Ba3InI3H6 (P63/m)
functional: ML-r2SCAN
hole Frohlich coupling: 3.4

tetragonal Ba5Al2O8 (#139)
functional: ML-r2SCAN
hole Frohlich coupling: 6.1

triclinic Si3AgBiAs14Se30 (#2)
functional: ML-r2SCAN+rVV10 and r2SCAN
hole Frohlich coupling: 1.36

orthorhombic Tl3Zn2F7 (#62)
functional: ML-r2SCAN
hole Frohlich coupling: 8.6

rhombohedral Mg6CdZr(BO3)6 (#148)
functional: ML-r2SCAN
hole Frohlich coupling: 7.9

orthorhombic Gd2ZnS4 (#62)
functional: ML-r2SCAN
hole Frohlich coupling: 1.78

trigonal SrRa2P2 (#164)
functional: ML-r2SCAN+rVV10 and r2SCAN
hole Frohlich coupling: 1.51

monoclinic AgHgPO4 (#7)
functional: ML-r2SCAN
hole Frohlich coupling: 7.0

orthorhombic Zn2SbN3 (#36)
functional: ML-r2SCAN
hole Frohlich coupling: 0.85

trigonal Mg4Cd4Se3S5 (#147)
functional: ML-r2SCAN
hole Frohlich coupling: 2.30

orthorhombic LaBa2NbN4 (#31)
functional: ML-r2SCAN
hole Frohlich coupling: 2.82

Mg4As6ON12 (P6/mmm)
functional: ML-r2SCAN
hole Frohlich coupling: 2.33

rhombohedral Ca8AsP3Se2 (#146)
functional: ML-r2SCAN
hole Frohlich coupling: 1.83

trigonal Cu2FeAlO4 (#164)
functional: ML-r2SCAN
hole Frohlich coupling: 1.85

trigonal Mg2SrP2 (#156)
functional: ML-r2SCAN
hole Frohlich coupling: 1.10

orthorhombic Rb2PtTe2 (#71)
functional: ML-r2SCAN+rVV10 and r2SCAN
hole Frohlich coupling: 1.74

triclinic K3In3AsS5Cl7 (#1)
functional: ML-r2SCAN+rVV10 and r2SCAN
hole Frohlich coupling: 8.3

orthorhombic Ba4SrCuO6 (#63)
functional: ML-r2SCAN
hole Frohlich coupling: 5.4

monoclinic Mg3ZnCd2Te6 (#7)
functional: ML-r2SCAN+rVV10 and r2SCAN
hole Frohlich coupling: 0.99

orthorhombic BaLuAl3O7 (#35)
functional: ML-r2SCAN
hole Frohlich coupling: 8.9

triclinic Ca2AlGa3SO11 (#2)
functional: ML-r2SCAN
hole Frohlich coupling: 9.1

triclinic LaAg(SO4)2 (#2)
functional: ML-r2SCAN
hole Frohlich coupling: 12.4

rhombohedral La3BiTe6 (#148)
functional: ML-r2SCAN
hole Frohlich coupling: 1.62

tetragonal Ba3Ca9Al4O16F4 (#121)
functional: ML-r2SCAN
hole Frohlich coupling: 6.4

monoclinic SrGaH5 (#4)
functional: ML-r2SCAN
hole Frohlich coupling: 2.68

tetragonal Sr2CaGa6S12 (#126)
functional: ML-r2SCAN
hole Frohlich coupling: 2.68

tetragonal Ca4As2Te (#122)
functional: ML-r2SCAN
hole Frohlich coupling: 1.14

monoclinic Cd3Te2S (#3)
functional: ML-r2SCAN+rVV10 and r2SCAN
hole Frohlich coupling: 0.80

orthorhombic Ag2In2TeSe3 (#65)
functional: ML-r2SCAN+rVV10 and r2SCAN
hole Frohlich coupling: 0.57

hexagonal CuAl4O7 (#177)
functional: ML-r2SCAN
hole Frohlich coupling: 7.1

orthorhombic Al5Sb3Se3 (#25)
functional: ML-r2SCAN+rVV10 and r2SCAN
hole Frohlich coupling: 0.54

monoclinic Li2Sb2Se5 (#15)
functional: ML-r2SCAN
hole Frohlich coupling: 1.43